InAsSe4 (P-3m1) was studied in ML-r2SCAN+rVV10, where its estimated band gap equals 0.00 eV.

Within ML-r2SCAN, Tl2ZnAs2Se2S7 (P1) (remark: without LO-TO splitting) is found to have a highest zone-center phonon frequency of 417 cm-1.

A Li-on-Cd substitution in CdMnTe2 (P3m1) was studied in ML-r2SCAN+rVV10 with HSE06 band edges (remark: further charges may be stable), where its transition level above valence band (0/-1) equals 0.16 eV.

Within ML-r2SCAN with HSE06 band edges, the vanadium monoboride/silicon(001) interface, with interfacial As (remark: this method failed a lab check) is found to have an electron barrier of 0.43 eV.

MgCuSnPd3 (R3m) was studied in ML-r2SCAN, where its estimated band gap equals 0.00 eV.

K2Y2B2P4O16(OH)2 (P-1) was studied in ML-HSE06, where its estimated band gap equals 7.59 eV.

Fe3PdAl4 (I4/mmm) was studied in ML-r2SCAN, where its plasma frequency equals 2.84 eV.

Within ML-HSE06 with spin-orbit coupling where it matters, over all directions, In2AlP3 (P2) is found to have a mean electron effective mass of 0.215 m_e.